Neural-network predictions for materials that may not exist.

Crystal & Method & Remark & W_sep [J/m^2] \\
\hline
bilayer of HfTeS & ML-r²SCAN+rVV10 & this method failed a lab check & 0.28 \\
bilayer FeBr3 & ML-r²SCAN+rVV10 & this method failed a lab check & 0.20 \\
bilayer of InGeSe & ML-r²SCAN+rVV10 & this method failed a lab check & 0.25 \\
bilayer of NbFeTe4 & ML-r²SCAN+rVV10 & this method failed a lab check & 0.36 \\
bilayer of AgSe2Br & ML-r²SCAN+rVV10 & this method failed a lab check & 0.29 \\
bilayer of CrAgAs2Se6 & ML-r²SCAN+rVV10 & this method failed a lab check & 0.30 \\
bilayer of NbOsS4 & ML-r²SCAN+rVV10 & this method failed a lab check & 0.37 \\
bilayer of AgAlP2Se6 & ML-r²SCAN+rVV10 & this method failed a lab check & 0.26 \\
bilayer Ta2NiSe6 & ML-r²SCAN+rVV10 & this method failed a lab check & 0.34 \\
bilayer of Ti2NbTe2 & ML-r²SCAN+rVV10 & this method failed a lab check & 0.40 \\
bilayer of MnAl2Te4 & ML-r²SCAN+rVV10 & this method failed a lab check & 0.24 \\
bilayer of CdSeO3(H2O) & ML-r²SCAN+rVV10 & this method failed a lab check & 0.26 \\